Surrogate-model predictions

* Ag(111) on YTaO4(−111): ML-r2SCAN+rVV10 (remark: this method failed a lab check: a work of adhesion's change between two substrates) W_sep 0.6 J m⁻²